Estimated by a model fitted to DFT

Y4C5(100) (Pbam) on a DyCl3(001) (Cmcm) substrate
functional: ML-predicted r2SCAN+rVV10
remark: this method failed a lab check: work of separation
W_sep: 1.2 J m-2